A fitted model's guesses for materials that may not exist (not calculations).

Crystal & Method & Remark & Result \\
\hline
InAs$_{0.625}$P$_{0.375}$/In$_{0.8125}$Al$_{0.1875}$As interface, coherently strained to (110)-oriented InP & ML-HSE06 + spin-orbit coupling & this method failed a lab check & conduction-band offset (In$_{0.8125}$Al$_{0.1875}$As minus InAs$_{0.625}$P$_{0.375}$) 0.09 eV \\
MgS$_{0.9375}$Se$_{0.0625}$/GaAs interface, coherently strained to (001)-oriented Al$_{0.5}$Ga$_{0.5}$As & ML-HSE06 + spin-orbit coupling & this method failed a lab check & conduction-band offset (GaAs minus MgS$_{0.9375}$Se$_{0.0625}$) -0.53 eV \\
Cd$_{0.4375}$Mg$_{0.5625}$S$_{0.8125}$Te$_{0.1875}$/In$_{0.5}$Ga$_{0.5}$P$_{0.625}$Sb$_{0.375}$ interface, coherently strained to (001)-oriented InP & ML-HSE06 + spin-orbit coupling & this method failed a lab check & conduction-band offset (In$_{0.5}$Ga$_{0.5}$P$_{0.625}$Sb$_{0.375}$ minus Cd$_{0.4375}$Mg$_{0.5625}$S$_{0.8125}$Te$_{0.1875}$) -0.11 eV \\
InP/GaP on GaAs(001) & ML-HSE06 + spin-orbit coupling & this method failed a lab check & conduction-band offset (GaP minus InP) 0.18 eV \\
In$_{0.625}$Al$_{0.3125}$Ga$_{0.0625}$As/Al$_{0.25}$Ga$_{0.75}$P interface, coherently strained to (110)-oriented GaP & ML-HSE06 + spin-orbit coupling & this method failed a lab check & conduction-band offset (Al$_{0.25}$Ga$_{0.75}$P minus In$_{0.625}$Al$_{0.3125}$Ga$_{0.0625}$As) 0.64 eV \\
In0.1875Ga0.8125As/In0.375Ga0.625P0.9375Sb0.0625 on InP(001) & ML-HSE06 + spin-orbit coupling & this method failed a lab check & conduction-band offset (In$_{0.375}$Ga$_{0.625}$P$_{0.9375}$Sb$_{0.0625}$ minus In$_{0.1875}$Ga$_{0.8125}$As) 0.39 eV \\
In$_{0.25}$Ga$_{0.75}$P/In$_{0.4375}$Ga$_{0.5625}$As$_{0.3125}$P$_{0.6875}$ interface, coherently strained to (001)-oriented AlAs & ML-HSE06 + spin-orbit coupling & this method failed a lab check & conduction-band offset (In$_{0.4375}$Ga$_{0.5625}$As$_{0.3125}$P$_{0.6875}$ minus In$_{0.25}$Ga$_{0.75}$P) -0.22 eV \\
Ge$_{0.90625}$Sn$_{0.09375}$/GaAs$_{0.8125}$P$_{0.1875}$ interface, coherently strained to (001)-oriented AlAs$_{0.6875}$P$_{0.3125}$ & ML-HSE06 + spin-orbit coupling & this method failed a lab check & conduction-band offset (GaAs$_{0.8125}$P$_{0.1875}$ minus Ge$_{0.90625}$Sn$_{0.09375}$) 0.22 eV \\
Si$_{0.09375}$Ge$_{0.90625}$/Si interface, coherently strained to (001)-oriented Si$_{0.5}$Ge$_{0.5}$ & ML-HSE06 + spin-orbit coupling & this method failed a lab check & conduction-band offset (Si minus Si$_{0.09375}$Ge$_{0.90625}$) -0.65 eV \\
In$_{0.8125}$Ga$_{0.1875}$As/In$_{0.625}$Al$_{0.25}$Ga$_{0.125}$As interface, coherently strained to (001)-oriented GaAs & ML-HSE06 + spin-orbit coupling & this method failed a lab check & conduction-band offset (In$_{0.625}$Al$_{0.25}$Ga$_{0.125}$As minus In$_{0.8125}$Ga$_{0.1875}$As) 0.36 eV \\
InAs$_{0.6875}$P$_{0.3125}$/InP$_{0.5}$Sb$_{0.5}$ interface, coherently strained to (110)-oriented InP & ML-HSE06 + spin-orbit coupling & this method failed a lab check & conduction-band offset (InP$_{0.5}$Sb$_{0.5}$ minus InAs$_{0.6875}$P$_{0.3125}$) 0.33 eV \\
In0.4375Ga0.5625P0.3125Sb0.6875/Al0.625Ga0.375As0.4375Sb0.5625 on InP(001) & ML-HSE06 + spin-orbit coupling & this method failed a lab check & conduction-band offset (Al$_{0.625}$Ga$_{0.375}$As$_{0.4375}$Sb$_{0.5625}$ minus In$_{0.4375}$Ga$_{0.5625}$P$_{0.3125}$Sb$_{0.6875}$) 0.48 eV \\
In$_{0.625}$Al$_{0.25}$Ga$_{0.125}$As$_{0.3125}$P$_{0.6875}$/GaAs interface, coherently strained to (001)-oriented GaAs & ML-HSE06 + spin-orbit coupling & this method failed a lab check & conduction-band offset (GaAs minus In$_{0.625}$Al$_{0.25}$Ga$_{0.125}$As$_{0.3125}$P$_{0.6875}$) -0.09 eV \\
Ge/In$_{0.3125}$Al$_{0.0625}$Ga$_{0.625}$P interface, coherently strained to (110)-oriented GaAs & ML-HSE06 + spin-orbit coupling & this method failed a lab check & conduction-band offset (In$_{0.3125}$Al$_{0.0625}$Ga$_{0.625}$P minus Ge) 0.30 eV \\
CdSe/Al$_{0.4375}$Ga$_{0.5625}$As$_{0.5}$Sb$_{0.5}$ interface, coherently strained to (001)-oriented GaSb & ML-HSE06 + spin-orbit coupling & this method failed a lab check & conduction-band offset (Al$_{0.4375}$Ga$_{0.5625}$As$_{0.5}$Sb$_{0.5}$ minus CdSe) 0.71 eV \\
In$_{0.75}$Ga$_{0.25}$As/AlP$_{0.25}$Sb$_{0.75}$ interface, coherently strained to (110)-oriented In$_{0.5}$Al$_{0.5}$As & ML-HSE06 + spin-orbit coupling & this method failed a lab check & conduction-band offset (AlP$_{0.25}$Sb$_{0.75}$ minus In$_{0.75}$Ga$_{0.25}$As) 0.75 eV \\